Estimates, from a fitted model

For each compound: ML-estimated E_g [eV]; ML-estimated Debye temperature [K]; ML-estimated volume per atom [Å³ per atom]; ML-estimated bulk modulus B [GPa]
K2O8Si | 4.77 335 14.68 31
Cs2Cu0.6Zn0.4F2Br2 | 2.38 152 27.5 20
orthorhombic RbSnI0.3Cl2.7 (space group Pnma, No. 62) | 3.04 156 32.5 17
CsClO2F2 | 6.82 150 20.3 11
CdCu2SiSe4 | 1.93 238 22.3 69
CoC4N5 | 4.59 273 16.79 33
Sr2Zn0.4Cu0.6O2Cl2 | 2.24 309 18.03 62
Ba2As1.52Sb0.48S5 | 1.98 216 27.3 30
K4BaTe3O12 | 3.36 336 15.86 58
CdSe0.9S0.1 | 1.74 185 27.6 54
CsHoTe2 (cesium holmium telluride) | 2.38 164 38.5 29
Cs0.5Rb0.5SmZnTe3 | 1.72 150 35.6 21
Rb0.8Cs0.2VO3 | 2.88 249 17.88 27
Ge1.7Sn0.3SiSe4 | 1.69 186 26.1 25
LiNa8(B7O12)3 | 5.39 509 10.59 39
NaAl(WO4)2 | 4.22 394 11.99 110
Sr2In2Se5 (strontium indium selenide) | 2.17 194 28.8 41
Cu8Ge0.1Sn0.9O6 | 1.83 262 12.72 100
Sn0.35S0.12Pb0.88Se0.65 | 0.42 159 28.7 41
ZnTe0.53Mo0.47O4 | 3.55 369 12.81 90
CuSi2ZnSb4 | 0.78 274 25.8 61
CsSb(SeO4)2 | 4.03 234 17.02 25
SmIn0.01Cr0.99O3 (samarium indium chromium oxide) | 3.15 525 11.29 190
Ga0.4Al0.6SbI6 | 2.07 108 42.7 10